Estimated by a model fitted to DFT

## beta-Ga2O3 (C2/m), In on Ga's site next to Sb on Ga's site
estimated HSE06 results
remark: shallow levels aren't counted
transition level below conduction band (+2/0): 0.81 eV

## cubic Y2O3 (Ia-3), Ca on Y's site next to In on Y's site
ML-estimated HSE06 results
remark: shallow levels aren't counted
transition level above valence band (0/-1): 0.79 eV

## ZrSiO4 (I41/amd), nearest-neighbor K_i–Ti_Zr pair
surrogate HSE06 results
remark: shallow levels aren't counted
transition level above valence band (+2/+1): 0.01 eV

## monoclinic HfO2 (P21/c), nearest-neighbor Ti_Hf–Nb_Hf pair
estimated HSE06 results
remark: shallow levels aren't counted
transition level above valence band (-2/-3): 5.49 eV

## zinc-blende GaAs, interstitial iron (Fe_i) diffusion, charge state 0
estimated r2SCAN results
migration barrier: 0.56 eV

## 4H-SiC (P63mc), nearest-neighbor P_C–Ni_Si pair
surrogate HSE06 results
binding energy (positive if they attract) (Fermi level at mid-gap): 1.03 eV

## wurtzite GaN (P63mc), Sn on Ga's site next to interstitial Cl
estimated HSE06 results
remark: shallow levels aren't counted
transition level above valence band (+2/+1): 1.81 eV

## diamond cubic Si (Fd-3m), Te on Si's site next to interstitial Cu
estimated HSE06 results
remark: shallow levels aren't counted
transition level above valence band (+2/+1): 0.32 eV

## α-quartz GeO2 (P3121), nearest-neighbor S_O–Al_Ge pair
ML-HSE06 results
binding energy (positive if they attract) (Fermi level at the host's own trapped hole's level): 3.17 eV

## alpha-Al2O3, nearest-neighbor Nb_Al–Ge_Al pair
ML-HSE06 results
binding energy (positive if they attract) (Ge_Al(0) + Nb_Al(0) → Ge_Al–Nb_Al(0)): 0.98 eV

## rutile SnO2, nearest-neighbor Ta_Sn–Ca_Sn pair
estimated HSE06 results
binding energy (positive if they attract) (Fermi level at the valence band's top): 0.18 eV

## diamond (C), nearest-neighbor N_i–V_C pair
ML-predicted HSE06 results
binding energy (positive if they attract) (v_C(-1) + N_i(0) → v_C–N_i(-1)): 6.15 eV

## zinc-blende ZnTe, interstitial gold (Au_i) diffusion, charge state -1
surrogate r2SCAN results
migration barrier: 0.71 eV

## tungstenite (WS2) (P63/mmc), nearest-neighbor La_W–F_S pair
estimated HSE06 results
binding energy (positive if they attract) (F_S(0) + La_W(-2) → F_S–La_W(-2)): 1.58 eV

## cubic BAs, nearest-neighbor F_i–Cu_i pair
ML-HSE06 results
binding energy (positive if they attract) (between neutral defects): 2.61 eV

## Ge-I, nearest-neighbor Li_i–H_i pair
ML-predicted HSE06 results
binding energy (positive if they attract) (Fermi level at the conduction band's bottom): 0.92 eV

## α-quartz SiO2, interstitial beryllium (Be_i) diffusion, charge state 0
estimated r2SCAN results
migration barrier: 1.08 eV

## monoclinic ZrO2 (P21/c), interstitial Mn next to interstitial O
ML-HSE06 results
remark: shallow levels aren't counted
transition level above valence band (0/-1): 3.25 eV

## c-In2O3, nearest-neighbor Mo_In–Li_In pair
estimated HSE06 results
remark: shallow levels aren't counted
transition level above valence band (+1/0): 2.42 eV

## AlAs (F-43m), Zr migration by the interstitial mechanism, zinc-blende, charge +4
ML-estimated HSE06 results
migration barrier: 2.13 eV

## BN (F-43m), Si on B's site next to interstitial N
estimated HSE06 results
remark: shallow levels aren't counted
transition level above valence band (0/-2): 5.44 eV

## zinc-blende GaSb, nearest-neighbor K_i–Ag_Ga pair
ML-HSE06 results
binding energy (positive if they attract) (between neutral defects): 1.11 eV